Rough figures, taken from calculations and perturbed at random

At the approximate HSE06 level, the 1NN complex of Sn at a site normally held by Si with a single Al atom replacing Si in α-quartz SiO2 (space group P3221) shows an association energy for Al_Si(-1) + Sn_Si(0) → Al_Si–Sn_Si(-1) of 0.12 eV. According to approximate HSE06, La on Hf's site next to Si on Hf's site in monoclinic HfO2 (space group P21/c) (remark: some electrons of La_Hf–Si_Hf(-3) may be the host's own; some electrons of Si_Hf(-2) may be the host's own) has a binding energy (Fermi level at the conduction band's bottom) of 0.14 eV. According to approximate HSE06, F at an interstitial site as a nearest neighbour of B substituting for C in 4H-SiC (space group P63mc) has an association energy for B_C(-1) + F_i(+1) → B_C–F_i(0) of 2.1 eV. At the approximate HSE06 level, a Sr atom occupying a Hf site next to the O vacancy in HfZrO4 (space group Pc) (an ordered alloy) shows a binding energy of the -2 complex of 0.51 eV.